formula, space group, functional, remark, result
amorphous Fe87Mg13 oxide, -, ML-r²SCAN with HSE06's shift, a learned potential made the glass; this method failed a lab check, predicted Tauc gap 3.8 eV
tetragonal Cd7 P32 Si16 W1 Zn8, "I-4, tetragonal", ML-HSE06 hybrid DFT, -, predicted band gap 0.9 eV
anti-cotunnite magnesium stannide, -, ML-r2SCAN meta-GGA, -, bulk modulus 45 GPa
a-Al38Se51S11 (at.%), -, ML-r²SCAN+rVV10, a learned potential made the glass, formation energy -0.9 eV/atom